Rough figures, taken from calculations and perturbed at random.

Density functional theory with approximate DFT-r2SCAN puts the site-energy difference ΔE (Al$_{0.25}$Ga$_{0.75}$As interior − GaAs interior) for Al$_{0.25}$Ga$_{0.75}$As on (001) GaAs with O substitution for As at the interface (1.56×10¹⁴ per cm²) at -0.50 eV.
This section concerns Sc in place of Al or Ga at the interface of AlN on GaN(0001) (0.71×10¹⁴ per cm²), whose change in the band offsets of AlN relative to GaN in approximate DFT-r2SCAN is 0.01 eV.
Evaluating the binding energy of the complex (> 0 is attractive) for neutral defects for H$_\text{i}$–Si$_\text{Ge}$ in Ge-I with approximate DFT-HSE06 gives 0.09 eV.
If you need the (-1/0) defect level below the bottom of the conduction band for Ge on Si's site next to interstitial Si in diamond cubic Si (Fd-3m), approximate DFT-HSE06 gives -0.1 eV.
What does approximate r2SCAN with HSE06 band edges give for the n-SBH of gallium arsenide (001) contacted by tungsten diboride (remark: this method failed its lab check)? about 0.64 eV.
Result for Na$_\text{Ca}$–La$_\text{Ca}$ in CaF$_2$ (#225) (remark: the host may rearrange around La_Ca–Na_Ca(-2); the host may rearrange around La_Ca(-1)), approximate PBE0 level, binding energy of the complex (> 0 is attractive) for (La$_\text{Ca}$-Na$_\text{Ca}$)$^{-2}$ from La$_\text{Ca}^{-1}$ + Na$_\text{Ca}^{-1}$: -0.6 eV.
For the migration barrier in the (0 0 1) plane of Cl migration by the interstitial mechanism in SnO (P4/nmm, tetragonal, charge -1), approximate DFT-r2SCAN yields about 0.02 eV.
In this work, the n-SBH for α-Ga$_2$O$_3$ (0001) contacted by platinum ditelluride (remark: this method failed its lab check) at the approximate r2SCAN with HSE06 band edges level is 2.42 eV.
If approximate DFT-r2SCAN is used for Co hopping between interstitial positions in AlLaO$_3$ (#167, rhombohedral, 1+ charge state) (remark: At the highest saddle the closed shell isn't the lowest electronic state; If the spin changes on the way, to 2 unpaired electrons, the barrier in r2SCAN could be as low as 1.99 eV; If the spin changes on the way, to 2 unpaired electrons, the barrier in HSE06 could be as low as 1.74 eV), the resulting upper bound on the 3D migration barrier is 3.02 eV.
In the case of Al substituting for Si in the amorphous Ti$_{0.50}$(Si,Ge)0.50 film of a contact to Si$_{0.5}$Ge$_{0.5}$ (sample 7, site 11, 7 Ti and 2 Si neighbors), the electron barrier height shift from approximate HSE06 + spin-orbit coupling is about 0.2 eV.
The value we adopt for the approximate DFT-r2SCAN migration barrier in the (0 0 1) plane of Mo hopping between interstitial positions in BeO (#186, wurtzite, 2+ charge state, unpaired electrons: 2) is about 1.6 eV.
The table lists the approximate DFT-HSE06 (0/+1) defect level above the top of the valence band for P on Si's site next to Zn on Si's site in diamond cubic Si (Fd-3m) (remark: at or just beyond a band edge in HSE06) as 0.07 eV.
